Compound & Symmetry & Case & Theory & Remark & Result \\
\hline
C$_{15}$H$_{17}$NO & P2$_{1}$, no. 4 & - & ML-HSE06, on the structure from r2SCAN+U & - & electronic permittivity 2.75 \\
Na2Al3GaSnTe5 & P-1 & - & ML-r2SCAN meta-GGA & - & mean lattice thermal conductivity with one isotope of each element at 300 K by the Boltzmann equation in r2SCAN 0.89 W/(m K) \\
K$_{4}$Cr$_{3}$Sn$_{9}$S$_{12}$ & P6$_{3}$/m, no. 176 & - & ML-r2SCAN meta-GGA & - & electron effective mass 1.55 m_e \\
ScMoN$_{3}$ & R3c, no. 161 & - & ML-r2SCAN meta-GGA & - & bulk modulus 188 GPa \\
Ga2SiSe & P-4m2 & (111) surface & ML-r2SCAN meta-GGA & - & surface energy 0.75 J/m2 \\
Mn$_{2}$ZrO$_{6}$ & C2/m, no. 12 & - & ML-HSE06 hybrid DFT & - & electronic permittivity 6.18 \\
NiP2O6 & P-1 & (2-11) surface & an ML model of the study of adsorption in HSE06+D4 (starting from r2SCAN+rVV10's structures) & - & adsorption energy of CO by HSE06+D4 -0.62 eV \\
Zn$_{3}$CrF$_{9}$ & Amm2, no. 38 & - & ML-r2SCAN+U and HSE06 & - & static dielectric constant 6.36 \\
Sr$_{4}$GeP$_{4}$ & P2$_{1}$/c, no. 14 & neutral P vacancy defect, in the phosphorus-rich limit & ML-r2SCAN meta-GGA & - & formation energy 2.21 eV \\
film of tetragonal CuAl$_{2}$(101) on defect chalcopyrite ZnIn$_{2}$Se$_{4}$(100) & - & - & ML-r2SCAN+rVV10 with HSE06 band edges & this method failed a lab check & electron barrier 0.44 eV \\
interface of Ga$_{0.875}$In$_{0.125}$P with GaP$_{0.375}$As$_{0.625}$ on a (001) InP substrate & - & - & ML-HSE06 + spin-orbit coupling & this method failed a lab check & hole barrier from the first layer into the second -0.18 eV \\
Pt$_{2}$TiO$_{6}$ & Pmmm, no. 47 & - & ML-r2SCAN+U & - & hole mass 2.03 m_e \\